Estimates, from a fitted model

For each compound: ML-estimated band gap [eV]; ML-estimated static dielectric constant ε_s
K2Cd3Te1.2Se2.8 = 2.21, 11
Tl0.4Cu1.6GeTe3 = 0.38, 16
As3BrO4 = 3.60, 9
Na2Zn2P3H3S12 = 3.35, 7.4
KIn$_{3}$S$_{5}$ = 2.41, 13
Sr$_{0.95}$Ba$_{0.05}$BiClO$_{2}$ = 3.54, 13
AgS$_{4}$TaZn = 1.60, 17
Ba$_{0.99}$Ca$_{0.01}$F$_{2}$ = 10.54, 7.4